Estimates, from a fitted model

# ML-estimated band-gap energy [eV]; ML-estimated rigidity modulus [gigapascals]; ML-estimated enthalpy of formation from the elements [eV/atom]
Ce8Sb2O15 2.63 48.1 -3.41
silver palladium iodide (Ag2PdI4) 1.47 6.4 -0.30
cesium lanthanum holmium sulfide (CsLa0.9Ho0.1S2) (R-3m, no. 166) 3.61 22.1 -2.14
Ga5Si3N 0.95 51 -0.10
Li0.92As0.08B3 1.88 106 -0.31
SbTe2 0.32 16.0 -0.08
Li0.27Zn0.8Ge1.2Ga0.73N3 3.17 94 -0.49
NaEuPSe4 2.01 12.0 -1.11
barium indium copper sulfide (BaInCuS3) 2.24 26.2 -1.28
Al0.02Ga2.98Fe intermetallic 0.41 71 -0.22
Tl1.6Cu0.4GeTe3 0.43 10.7 -0.24
Fe2S3 0.82 37.9 -0.54
Ga2Te4Ni 0.56 18.2 -0.40
Li2NiSn0.94Hf0.06O4 3.67 69 -1.97
Mo2Se3O 1.51 36.2 -0.99
barium lanthanum zirconium oxide (Ba0.97La0.03ZrO3) 4.96 98 -3.70
HgIn4Sb4S 0.19 19.4 -0.19
CsP2I3O12.87S0.13 3.91 19.5 -1.31
AlSb0.9N0.1 1.01 30.5 -0.28
lithium neodymium antimonide (Li6Nd3Sb5) 0.49 32.7 -0.96
Ti0.98Bi0.02O2 3.17 96 -3.24
cesium rubidium holmium sulfide (Cs0.9Rb0.1HoS2) 3.74 28.0 -2.13
SnH5CCl1.3Br1.7N2 2.91 5.8 -0.44
Sr3Y2(SnO4)3 4.43 75 -2.93
lithium silver oxide (Li0.2Ag1.8O) 1.55 14.0 -0.32
Cd0.48Zn0.52O (Fm-3m) 2.88 56 -1.53
SiO 2.97 35.9 -2.12
Sr4Mn3O7(MgO3) 1.90 73 -2.70
Nd(GaSe2)3 2.07 23.0 -1.14
thallium palladium selenide (Tl2PdSe2) 0.42 10.8 -0.36
K0.55Li0.7Sc7.25Pb3.5Se15 1.22 27.3 -1.50
tin copper oxide (Sn0.92Cu0.08O2) 3.63 87 -1.89